Q: What does ML-r2SCAN give for Mg4PdGa2 [Cmmm]?
A: The plasma frequency is 5.93 eV.

Q: What does ML-r2SCAN give for TiTa2Nb [P4/mmm]?
A: The estimated band-gap energy is 0.00 eV.

Q: What does ML-LDA give for the MnNi3Pd2 (130) surface [Cmmm]?
A: The E_vac − EF is 4.92 eV.

Q: What does ML-r2SCAN with HSE06 band edges give for an At-for-O substitution in α-Bi2Mo3O12 (remark: further charges may be stable)?
A: The (+1/0) defect level above the top of the valence band is 2.77 eV.

Q: What does ML-r2SCAN with HSE06's shift give for amorphous germanium silicon oxynitride (Si/(Ge+Si) = 0.27, N/(N+O) = 0.18) (remark: a learned potential made the glass; this method failed a lab check)?
A: The estimated optical band gap (Tauc) is 4.20 eV.

Q: What does ML-r2SCAN+U give for CsFe(CO3)2 [R-3]?
A: The effective mass of electrons is 6.3 m0.

Q: What does ML-r2SCAN give for the (111) surface of LuYAl2O6 [Ibca] (from the bulk band edges)?
A: The E_vac − E_VBM is 6.69 eV.

Q: What does ML-r2SCAN give for a-Ca0.43Sn0.42Sb0.08S0.07 (remark: a learned potential made the glass)?
A: The εs is 21.1.

Task: estimate the ML-r2SCAN result for ZnAl4P4Se [R3m].
Answer: average lattice thermal conductivity κL at 300 K without isotope scattering (Boltzmann transport equation, r2SCAN) 22.5 W/(m K)

Task: estimate the ML model of the study of a defect (r2SCAN, against HSE06's band edges) result for a Ce-for-Bi substitution in Bi12SnO20 [I23] (remark: further charges may be stable).
Answer: formation energy of the defect with the Fermi level at mid-gap, under growth conditions that favour it 0.60 eV

Task: estimate the ML-r2SCAN+rVV10 result for HgH4BrOF3 [P-3m1].
Answer: bulk modulus B0 29.4 GPa

Q: What does ML-HSE06 give for BiTi4S8 [R-3m]?
A: The estimated band-gap energy is 0.00 eV.

Q: What does ML-HSE06 give for Sr4Ag6Ru5F40 [R3m]?
A: The estimated band-gap energy is 1.41 eV.

Task: estimate the ML-r2SCAN result for the amorphous HfSiO4/PdTi interface (remark: a learned potential made the glass; this method failed a lab check).
Answer: WF_eff 4.12 eV

Task: estimate the ML-r2SCAN+rVV10 result for the ML SnS/IrTe2 interface.
Answer: work of adhesion W_adh for rigid separation 0.39 J m-2

Task: estimate the ML-r2SCAN+rVV10 result for a-Ge0.48In0.27Te0.25 (remark: a learned potential made the glass).
Answer: formation energy per atom (E_form) -0.01 eV per atom